1. junction between In0.5625Ga0.4375As and In0.625Ga0.375As0.6875Sb0.3125, (001) orientation, at the in-plane lattice constant of InSb: ML-HSE06 + spin-orbit coupling (remark: this method failed a lab check) hole barrier from the first layer into the second -0.1 eV
2. Si0.28125Ge0.71875/Sn on Si(001): ML-HSE06 + spin-orbit coupling (remark: this method failed a lab check) hole barrier from the first layer into the second -0.4 eV
3. junction between In0.5Ga0.5As0.8125P0.1875 and In0.875Al0.125As0.1875P0.8125, (001) orientation, at the in-plane lattice constant of InP: ML-HSE06 + spin-orbit coupling (remark: this method failed a lab check) hole barrier from the first layer into the second 0.4 eV
4. junction between In0.4375Al0.5625As and In0.25Al0.75As, (001) orientation, at the in-plane lattice constant of InP: ML-HSE06 + spin-orbit coupling (remark: this method failed a lab check) hole barrier from the first layer into the second 0.0 eV
5. junction between AlSb and AlAs0.625Sb0.375, (001) orientation, at the in-plane lattice constant of InP: ML-HSE06 + spin-orbit coupling (remark: this method failed a lab check) hole barrier from the first layer into the second 0.6 eV
6. AlAs0.875Sb0.125/In0.4375Ga0.5625As on GaAs(001): ML-HSE06 + spin-orbit coupling (remark: this method failed a lab check) hole barrier from the first layer into the second -0.4 eV
7. junction between In0.375Ga0.625P0.125Sb0.875 and GaAs0.4375Sb0.5625, (001) orientation, at the in-plane lattice constant of InP: ML-HSE06 + spin-orbit coupling (remark: this method failed a lab check) hole barrier from the first layer into the second 0.4 eV
8. junction between CdS0.75Te0.25 and MgSe0.9375Te0.0625, (001) orientation, at the in-plane lattice constant of MgS0.1875Se0.8125: ML-HSE06 + spin-orbit coupling (remark: this method failed a lab check) hole barrier from the first layer into the second 0.7 eV
9. junction between In0.25Ga0.75As0.75Sb0.25 and In0.5Ga0.5As, (001) orientation, at the in-plane lattice constant of InP: ML-HSE06 + spin-orbit coupling (remark: this method failed a lab check) hole barrier from the first layer into the second 0.3 eV
10. junction between Al0.125Ga0.875N and In0.25Al0.75N, (0001) orientation, at the in-plane lattice constant of ZnO: ML-HSE06 + spin-orbit coupling (remark: this method failed a lab check) hole barrier from the first layer into the second 0.2 eV
11. junction between In0.5Al0.5P and AlAs0.875P0.125, (001) orientation, at the in-plane lattice constant of GaAs: ML-HSE06 + spin-orbit coupling (remark: this method failed a lab check) hole barrier from the first layer into the second -0.2 eV
12. junction between GaSb and In0.4375Al0.5625Sb, (110) orientation, at the in-plane lattice constant of AlAs0.0625Sb0.9375: ML-HSE06 + spin-orbit coupling (remark: this method failed a lab check) hole barrier from the first layer into the second 0.1 eV
13. junction between In0.375Al0.125Ga0.5P and GaAs, (001) orientation, at the in-plane lattice constant of GaP: ML-HSE06 + spin-orbit coupling (remark: this method failed a lab check) hole barrier from the first layer into the second -0.6 eV
14. CdSe0.8125Te0.1875/Cd0.3125Mg0.6875S on GaSb(001): ML-HSE06 + spin-orbit coupling (remark: this method failed a lab check) hole barrier from the first layer into the second 1.1 eV
15. junction between AlSb and GaP0.8125Sb0.1875, (001) orientation, at the in-plane lattice constant of InAs: ML-HSE06 + spin-orbit coupling (remark: this method failed a lab check) hole barrier from the first layer into the second -0.2 eV
16. junction between In0.625Al0.0625Ga0.3125Sb and InAs0.9375Sb0.0625, (001) orientation, at the in-plane lattice constant of InAs: ML-HSE06 + spin-orbit coupling (remark: this method failed a lab check) hole barrier from the first layer into the second 0.7 eV
17. junction between Ge and In0.375Al0.625As, (001) orientation, at the in-plane lattice constant of GaAs: ML-HSE06 + spin-orbit coupling (remark: this method failed a lab check) hole barrier from the first layer into the second 0.8 eV
18. junction between GaAs and Al0.1875Ga0.8125P, (001) orientation, at the in-plane lattice constant of GaAs: ML-HSE06 + spin-orbit coupling (remark: this method failed a lab check) hole barrier from the first layer into the second 0.4 eV
19. junction between In0.0625Ga0.9375Sb and Al0.9375Ga0.0625As, (001) orientation, at the in-plane lattice constant of GaAs: ML-HSE06 + spin-orbit coupling (remark: this method failed a lab check) hole barrier from the first layer into the second 1.7 eV
20. Si0.125Ge0.875/Al0.8125Ga0.1875As on GaAs(001): ML-HSE06 + spin-orbit coupling (remark: this method failed a lab check) hole barrier from the first layer into the second 1.0 eV
21. junction between In0.4375Al0.125Ga0.4375As and InAs0.625P0.375, (001) orientation, at the in-plane lattice constant of InP: ML-HSE06 + spin-orbit coupling (remark: this method failed a lab check) hole barrier from the first layer into the second 0.0 eV
22. junction between In0.75Ga0.25As0.9375Sb0.0625 and AlSb, (001) orientation, at the in-plane lattice constant of GaAs0.375Sb0.625: ML-HSE06 + spin-orbit coupling (remark: this method failed a lab check) hole barrier from the first layer into the second -0.3 eV
23. junction between Ge and In0.375Al0.25Ga0.375As0.5625P0.4375, (001) orientation, at the in-plane lattice constant of InP: ML-HSE06 + spin-orbit coupling (remark: this method failed a lab check) hole barrier from the first layer into the second 0.8 eV
24. junction between Si0.15625Ge0.84375 and Si0.71875Ge0.28125, (110) orientation, at the in-plane lattice constant of Ge: ML-HSE06 + spin-orbit coupling (remark: this method failed a lab check) hole barrier from the first layer into the second 0.3 eV